Estimated by a model fitted to DFT

[ML-r2SCAN+rVV10] Fe4N (100)/Pt (110) interface: work of interfacial separation = 5.9 J/m²
[ML-r2SCAN+rVV10] Ti3Se4 (10-10)/YAlO3 (100) interface (remark: this method failed a lab check: work of separation): work of interfacial separation = 1.5 J/m²
[ML-r2SCAN+rVV10] MoSi2 (110)/BaCu2S2 (001) interface (remark: this method failed a lab check: work of separation): work of interfacial separation = 2.1 J/m²
[ML-r2SCAN+rVV10] ScB2 (10-11)/ErMg (111) interface: work of interfacial separation = 2.8 J/m²
[ML-r2SCAN+rVV10] P-6m2 InSe(0001) on Fm-3m Tl2PtCl6(111): work of interfacial separation = 0.3 J/m²
[ML-r2SCAN+rVV10] BaMoO3 (110)/AgAlO2 (10-10) interface (remark: this method failed a lab check: work of separation): work of interfacial separation = 0.9 J/m²
[ML-r2SCAN+rVV10] Fm-3m Co2MnSi(110) on P6/mmm NbAu2(10-10): work of interfacial separation = 4 J/m²
[ML-r2SCAN+rVV10] C-terminated WC (0001) with a Tl (0001) overlayer (remark: this method has passed no lab check, and failed one on pairs that react): work of separation (WoS) = 2 J/m²
[ML-r2SCAN+rVV10] Ti (10-11)/TbHg (111) interface: work of interfacial separation = 3 J/m²
[ML-r2SCAN+rVV10] WB2 (0001)/YbIn (100) interface: work of interfacial separation = 3.3 J/m²
[ML-r2SCAN+rVV10] CoGe2 (201)/bcc W (110) interface: work of interfacial separation = 4.1 J/m²
[ML-r2SCAN+rVV10] LaCd (110)/AgGaS2 (101) interface (remark: this method failed a lab check: work of separation): work of interfacial separation = 1.8 J/m²
[ML-r2SCAN+rVV10] In4Se3 (010)/CuCrO2 (1-102) interface: work of interfacial separation = 0.5 J/m²
[ML-r2SCAN+rVV10] Co2B (110)/Mo3Ga (100) interface: work of interfacial separation = 5.2 J/m²
[ML-r2SCAN+rVV10] Zr3O (11-23)/LaMg (110) interface: work of interfacial separation = 2.3 J/m²
[ML-r2SCAN+rVV10] P63/mcm Y5Si3(10-10) on Cmcm SnSe(010) (remark: this method failed a lab check: work of separation): work of interfacial separation = 1.8 J/m²
[ML-r2SCAN+rVV10] BaSrTi2O6 (110) [perovskite (100)]/orthorhombic SrZrO3 (010) interface: work of interfacial separation = 3.1 J/m²
[ML-r2SCAN+rVV10] NbSb2 (20-1)/δ-NbN (100) interface: work of interfacial separation = 1.3 J/m²
[ML-r2SCAN+rVV10] SrHg (100)/Na2S (111) interface (remark: this method failed a lab check: work of separation): work of interfacial separation = 0.5 J/m²
[ML-r2SCAN+rVV10] I4/mcm Mo5Si3(101) on Fd-3m LiZn(110): work of interfacial separation = 2.6 J/m²
[ML-r2SCAN+rVV10] PbS (110)/InGaAs2 (001) [zincblende (100)] interface: work of interfacial separation = 0.8 J/m²
[ML-r2SCAN+rVV10] Ta2B (101) with an Y (0001) overlayer (remark: this method has passed no lab check, and failed one on pairs that react): work of separation (WoS) = 3.3 J/m²
[ML-r2SCAN+rVV10] NbAs (001)/AlAs (100) interface (remark: this method failed a lab check: work of separation): work of interfacial separation = 2.4 J/m²
[ML-r2SCAN+rVV10] ZnCr2O4 (100)/BaZnOS (010) interface: work of interfacial separation = 1.1 J/m²
[ML-r2SCAN+rVV10] NbIr (100)/Co2FeSi (111) interface: work of interfacial separation = 4.9 J/m²
[ML-r2SCAN+rVV10] hexagonal La (0001)/ZnGeN2 (100) interface (remark: this method failed a lab check: work of separation): work of interfacial separation = 2.9 J/m²
[ML-r2SCAN+rVV10] Im-3m Nb(110) on Pm-3m ScPt3(111): work of interfacial separation = 4.5 J/m²
[ML-r2SCAN+rVV10] Mo (111)/PdCoO2 (0001) interface: work of interfacial separation = 5.2 J/m²
[ML-r2SCAN+rVV10] Li2AgSb (110)/AlInP2 (100) [zincblende (110)] interface: work of interfacial separation = 0.8 J/m²
[ML-r2SCAN+rVV10] I-42m Cu2CdSnTe4(101) on Pnma TlF3(010): work of interfacial separation = 1.1 J/m²
[ML-r2SCAN+rVV10] Pm-3m FeCo(110) on F-43m InAs(110) (remark: this method failed a lab check: work of separation): work of interfacial separation = 2.1 J/m²
[ML-r2SCAN+rVV10] Nb3S4 (10-10)/RuB2 (110) interface: work of interfacial separation = 2.2 J/m²